BaSc₄Ir₃Zn [P4/nmm]; ML-r²SCAN; modulus of elasticity in shear 29 GPa
LaZn₄/Ge (001); ML-r²SCAN with HSE06 band edges (remark: this method failed a lab check); n-type Schottky barrier height 0.4 eV
Zr₈Al₂Fe₅GeRh₄ [R3̄m]; ML-r²SCAN; modulus of elasticity in shear 71 GPa
InLaSnO₅ [P2/m]; ML-r²SCAN (remark: without LO-TO splitting); ω_max(Γ) 698 cm^-1
YIn₃/Si (111), with interfacial H; ML-r²SCAN with HSE06 band edges (remark: this method failed a lab check); n-type Schottky barrier height 0.3 eV
cubic Mg₂Ge (110)/monoclinic SrSiO₃ (100), fit 3; ML-r²SCAN+rVV10 (remark: this method failed a lab check); interfacial work of separation 0.9 J/m²
amorphous Si₅₀B₂₆Ca₂₀H₄ (ρ = 2.865 g/cm³); ML-r²SCAN (remark: a learned potential made the glass); low-frequency dielectric constant 19
BiGa2BO6 [P1]; ML-r²SCAN; hole effective mass 2.6 m0
hexagonal TaB₂ (0001) contact to orthorhombic Bi₂S₃ (100); ML-r²SCAN+rVV10 with HSE06 band edges (remark: this method failed a lab check); n-type Schottky barrier height 0.2 eV
4H SiC (101̄0)/monoclinic As₂Te₃ (100); ML-r²SCAN+rVV10 (remark: this method failed a lab check); interfacial work of separation 1.3 J/m²
amorphous Ta₂O₅–Al₂O₃–In₂O₃–HfO₂ (47.2 mol% Ta₂O₅, 21.7 mol% Al₂O₃, 19.8 mol% In₂O₃, 11.3 mol% HfO₂); ML-r²SCAN+rVV10 (remark: a learned potential made the glass); formation energy E_f -2.9 eV/atom
ML GaSe supported on PtTe; ML-r²SCAN+rVV10 with HSE06 band edges (remark: this method failed a lab check); n-type Schottky barrier height 1.4 eV